# Values estimated by a neural network for real and hypothetical materials (not first-principles results)

Crystal & Functional & Work of adhesion W$_{adh}$ for rigid separation [J m⁻²] \\
\hline
monolayer WSi2N4 on Sn(101) & ML-r²SCAN+rVV10 & 0.29 \\